Surrogate-model predictions

formula, case, functional, fixed-charge binding energy for La_Hf(+1) + Te_O(+6) → La_Hf–Te_O(+7) [eV]
ferroelectric orthorhombic HfO2, La on Hf's site next to Te on O's site, ML-predicted HSE06, 1.53